Estimated by a model fitted to DFT

We ran ML-HSE on a defect pair of Mo incorporated on the Zn sublattice and the O vacancy in zincite (zinc oxide) and found that its binding energy ((Mo_Zn-V_O)[0] formed from Mo_Zn[+] + V_O[0] + e⁻, positive = bound) is 0.66 eV.
When a defect pair of As incorporated on the N sublattice and a Cu interstitial in wurtzite gallium nitride (#186) is calculated with ML-estimated HSE, the binding energy ((As_N-Cu_i)[+] formed from As_N[0] + Cu_i[+], positive = bound) is 0.33 eV.
When a defect pair of F incorporated on the P sublattice and Te incorporated on the P sublattice in zinc-blende gallium phosphide (#216) is calculated with ML-estimated HSE, the binding energy (EF at the CBM, positive = bound) is 1.35 eV.
We ran ML-estimated HSE on a defect pair of C incorporated on the Al sublattice and F incorporated on the O sublattice in theta-alumina and found that its binding energy ((C_Al-F_O)[3-] formed from C_Al[2-] + F_O[-], positive = bound) is 3.12 eV.
We ran surrogate HSE on a defect pair of C incorporated on the Te sublattice and P incorporated on the Te sublattice in sphalerite-type cadmium telluride and found that its binding energy ((C_Te-P_Te)[+] formed from C_Te[0] + P_Te[+], positive = bound) is 0.89 eV.
When a defect pair of Na incorporated on the Cu sublattice and a vanadium interstitial in cuprite (cuprous oxide) is calculated with ML-HSE, the binding energy ((Na_Cu-vanadium_i)[+] formed from Na_Cu[0] + vanadium_i[+], positive = bound) is 0.27 eV.
When a defect pair of Na incorporated on the Ga sublattice and an O interstitial in zinc-blende gallium arsenide (#216) is calculated with surrogate HSE, the binding energy (EF at midgap, positive = bound) is 0.31 eV.
When a defect pair of Au incorporated on the C sublattice and vanadium incorporated on the Si sublattice in 4H-silicon carbide is calculated with ML-estimated HSE, the binding energy ((Au_C-vanadium_Si)[2-] formed from Au_C[-] + vanadium_Si[-], positive = bound) is 1.39 eV.
We ran ML-HSE on a defect pair of Ta incorporated on the Hf sublattice and a Ni interstitial in monoclinic hafnium oxide (#14) and found that its binding energy (Fermi level at the host's own trapped hole's level, positive = bound) is -1.33 eV.
When a defect pair of Mn incorporated on the Al sublattice and Si incorporated on the Al sublattice in wurtzite aluminum nitride is calculated with surrogate HSE, the binding energy ((Mn_Al-Si_Al)[2+] formed from Mn_Al[+] + Si_Al[+], positive = bound) is -0.41 eV.
We ran ML-estimated HSE on a defect pair of K incorporated on the Ge sublattice and S incorporated on the O sublattice in argutite (germanium dioxide) and found that its binding energy ((K_Ge-S_O)[-] formed from K_Ge[-] + S_O[0], positive = bound) is 2.03 eV.
When a defect pair of a substitutional In impurity and a vacancy in cubic C (carbon) (#227) is calculated with ML-predicted HSE, the binding energy ((In_C-V_C)[0] formed from In_C[0] + V_C[0], positive = bound) is 9.72 eV.
We ran estimated HSE on a defect pair of Mo incorporated on the Ga sublattice and a native Ga interstitial in beta-gallium oxide (#12) and found that its binding energy ((Mo_Ga-Ga_i)[+] formed from Mo_Ga[0] + Ga_i[+], positive = bound) is 0.74 eV.
We ran ML-estimated HSE on a defect pair of Na incorporated on the Mo sublattice and a Cl interstitial in molybdenite (molybdenum disulfide) (#194) and found that its binding energy (EF at the CBM, positive = bound) is 1.09 eV.
We ran ML-estimated HSE on a defect pair of Ta incorporated on the Hf sublattice and Ta incorporated on the Hf sublattice in monoclinic HfZrO4 (HZO) (#7) (long-range-ordered alloy) and found that its binding energy (neutral pair from neutral constituents, positive = bound) is 0.23 eV.
When Be on Si's site next to Be on Si's site in β-Si3N4 (P63/m) is calculated with ML-HSE, the binding energy ((Be_Si-Be_Si)[+] formed from Be_Si[0] + Be_Si[0] + h⁺, positive = bound) is 1.28 eV.
We ran ML-predicted HSE on a defect pair of Ge incorporated on the Y sublattice and Na incorporated on the Y sublattice in C-type yttrium oxide and found that its binding energy (EF at midgap, positive = bound) is 0.78 eV.
When a defect pair of a substitutional N impurity and a Fe interstitial in diamond-cubic germanium (#227) is calculated with estimated HSE, the binding energy (neutral pair from neutral constituents, positive = bound) is 1.5 eV.
We ran ML-estimated HSE on a defect pair of Cl incorporated on the O sublattice and Si incorporated on the O sublattice in A-type lanthanum oxide and found that its binding energy (neutral pair from neutral constituents, positive = bound) is 2.1 eV.
When a defect pair of N incorporated on the O sublattice and Re incorporated on the Hf sublattice in zircon-type hafnium silicate is calculated with ML-HSE, the binding energy (EF at the CBM, positive = bound) is -1.08 eV.
We ran surrogate HSE on a defect pair of P incorporated on the Se sublattice and a Na interstitial in 2H-tungsten diselenide and found that its binding energy (neutral pair from neutral constituents, positive = bound) is 1.83 eV.
We ran ML-HSE on F on O's site next to Te on O's site in bixbyite In2O3 (Ia-3) and found that its binding energy ((F_O-Te_O)[5+] formed from F_O[+] + Te_O[4+], positive = bound) is -0.89 eV.
When a defect pair of Fe incorporated on the Ga sublattice and Ge incorporated on the Ga sublattice in CuAu-type InGaAs2 (long-range-ordered alloy) is calculated with surrogate HSE, the binding energy ((Fe_Ga-Ge_Ga)[0] formed from Fe_Ga[-] + Ge_Ga[+], positive = bound) is 0.28 eV.
We ran ML-estimated HSE on In on Si's site next to interstitial Cl in diamond cubic Si (Fd-3m) and found that its binding energy (neutral pair from neutral constituents, positive = bound) is 1.66 eV.